Estimates for ideal, clean interfaces

We ran ML-estimated r²SCAN+rVV10 on Pm-3m NdZn(100) on a Pnma LaAsTe(001) substrate (remark: this method failed a lab check: work of separation) and found that its W_sep is 1.65 J m⁻².
We ran ML-estimated r²SCAN+rVV10 on Os(0001) on YAlO3(100) (orthorhombic perovskite structure) (remark: this method failed a lab check: a work of adhesion's change between two substrates) and found that its W_sep is 1.43 J m⁻².
We ran ML-estimated r²SCAN+rVV10 on I4/mcm Hf2Ge(101) on an I41/amd WB(001) substrate and found that its W_sep is 3.63 J m⁻².
When Pm-3m Pd3Sn(100) on an I-42d CuInSe2(110) substrate is calculated with ML-estimated r²SCAN+rVV10 (remark: this method failed a lab check: work of separation), the W_sep is 1.81 J m⁻².
When Fd-3m ZnAl2O4(100) on an I-4 Cu2ZnSnSe4(001) substrate is calculated with ML-estimated r²SCAN+rVV10, the W_sep is 1.32 J m⁻².
When Cmcm YGe3(010) on a P6/mmm TaB2(10-12) substrate is calculated with ML-estimated r²SCAN+rVV10, the W_sep is 3.28 J m⁻².
We ran ML-estimated r²SCAN+rVV10 on P63/mmc Tc(10-11) on a Fm-3m YSe(100) substrate and found that its W_sep is 2.27 J m⁻².
We ran ML-estimated r²SCAN+rVV10 on P42/mnm Ti2N(110) on a P63mc CdS(10-10) substrate (remark: this method failed a lab check: work of separation) and found that its W_sep is 3.03 J m⁻².
We ran ML-estimated r²SCAN+rVV10 on I-42d AgAlSe2(101) on an I4/mmm La2O2Te(103) substrate and found that its W_sep is 0.75 J m⁻².
When P42/mnm MgF2(101) on a Cmc21 Al4CO4(010) substrate is calculated with ML-estimated r²SCAN+rVV10, the W_sep is 1.34 J m⁻².
We ran ML-estimated r²SCAN+rVV10 on F-43m GaAs(110) on a Pnma CaH2(011) substrate and found that its W_sep is 1.1 J m⁻².
When I4/mcm Nb5Si3(101) on P6/mmm BaAg5(11-21) is calculated with ML-estimated r²SCAN+rVV10, the W_sep is 2.51 J m⁻².